Machine-learning estimates for real and hypothetical materials

Calculations on MgHgSn2P4 [I-4] with ML-r²SCAN+rVV10 yield an isotropic average of the lattice thermal conductivity tensor at room temperature without isotopic disorder (phonon Boltzmann equation, r2SCAN meta-GGA) of 4 W/mK.